Machine-learning estimates, not calculations

monoclinic ordered Hf0.5Zr0.5O2 (Pc, no. 7), V_O–F_i center, an ordered alloy by surrogate HSE => E_bind (energy cost of separating the pair) for EF = Ev + Eg/2 1.62 eV
rutile germanium oxide (P42/mnm, no. 136), Ba_Ge–P_O center by estimated HSE (remark: shallow levels aren't counted) => (2-/1-) defect level above the top of the valence band 2.86 eV
beta-silicon nitride, Mg_Si–Nb_Si center by ML-HSE (remark: shallow levels aren't counted) => (0/1+) defect level above the top of the valence band 0.36 eV
bixbyite In2O3 (Ia-3), Al on In's site next to P on O's site by ML-estimated HSE => E_bind (energy cost of separating the pair) for (Al_In-P_O)••••• from Al_In× + P_O••••• 1.2 eV
zinc-blende aluminum arsenide, Mo_Al–Cu_i center by ML-HSE (remark: shallow levels aren't counted) => (0/1+) defect level above the top of the valence band 1.33 eV
zinc-blende indium(III) phosphide (F-43m, no. 216), Sb_In–N_i center by ML-estimated HSE => E_bind (energy cost of separating the pair) for (Sb_In-N_i)× from Sb_In• + N_i′ 0.74 eV
cuprite (dicopper oxide), Te_O–V_Cu center by ML-predicted HSE (remark: shallow levels aren't counted) => (0/1+) defect level above the top of the valence band 1.1 eV
zinc-blende GaP (F-43m), S on P's site next to interstitial Ni by ML-HSE => E_bind (energy cost of separating the pair) for (S_P-Ni_i)• from S_P• + Ni_i× 0.07 eV